Properties predicted by machine learning for possibly hypothetical materials (not first-principles results)

ML-DFT-r2SCAN run on Sn2FeZr (Pmma, orthorhombic) finished: predicted E_gap = 0.00 eV